| compound | theory | remark | hole barrier from the first layer into the second [eV] |
|---|---|---|---|
| In0.4375Ga0.5625As/Al0.8125Ga0.1875As heterojunction (substrate: AlAs(110)) | ML-HSE06+SOC | this method failed a lab check | 0.67 |